Approximate values from a learned model for real and hypothetical materials.

## B2BaHfO6 (space group R-3c), Cd atom occupying a B lattice site (CdB)
ML-DD-RSH-CAM results
remark: further charges may be stable
charge-state transition level (-1/0) referenced to the VBM: 3.31 eV

## beta-Al2Ca3N4, interstitial Al (Al_i)
ML-r2SCAN with HSE06 band edges results
remark: further charges may be stable
charge-state transition level (-1/0) referenced to the VBM: 3.34 eV

## Bi4CaMg5 (space group P-3m1), Co atom occupying a Ca lattice site (CoCa)
ML-r2SCAN+rVV10 with HSE06 band edges results
remark: further charges may be stable
charge-state transition level (-1/0) referenced to the VBM: 0.25 eV

## ferroelectric orthorhombic hafnium dioxide, Mn atom occupying a Hf lattice site (MnHf)
ML-r2SCAN with HSE06 band edges results
remark: further charges may be stable
charge-state transition level (-1/0) referenced to the VBM: 2.08 eV

## lithium metaborate (space group I-42d), Mg atom occupying a Li lattice site (MgLi)
ML-r2SCAN with HSE06 band edges results
remark: further charges may be stable
charge-state transition level (-1/0) referenced to the VBM: 8.07 eV

## AsGa2Sb (space group P-4m2), C atom occupying a Sb lattice site (CSb)
ML-HSE06 hybrid DFT results
remark: further charges may be stable
charge-state transition level (-1/0) referenced to the VBM: 0.03 eV

## B2Se4Zn (space group I-4), B vacancy (VB)
ML-r2SCAN+rVV10 with HSE06 band edges results
remark: further charges may be stable
charge-state transition level (-1/0) referenced to the VBM: 0.76 eV

## MgGeSe2 (space group Cm), N on Se's site
ML-HSE06 hybrid DFT results
remark: further charges may be stable
charge-state transition level (-1/0) referenced to the VBM: 0.02 eV

## BrI2Li6N (space group I4/m), antisite Br on the Li sublattice (BrLi)
ML-HSE06 hybrid DFT results
remark: further charges may be stable
charge-state transition level (-1/0) referenced to the VBM: 2.14 eV

## hafnium trisulphide (space group P21/m), P atom occupying a S lattice site (PS)
ML-HSE06 hybrid DFT results
remark: further charges may be stable
charge-state transition level (-1/0) referenced to the VBM: 1.28 eV

## barium zinc diphosphate (space group P-1), N atom occupying an O lattice site (NO)
ML-r2SCAN with HSE06 band edges results
remark: further charges may be stable
charge-state transition level (-1/0) referenced to the VBM: 2.37 eV

## As4Ga4HgSe (space group R3m), N atom occupying a Se lattice site (NSe)
ML-r2SCAN+rVV10 with HSE06 band edges results
remark: further charges may be stable
charge-state transition level (-1/0) referenced to the VBM: 0.00 eV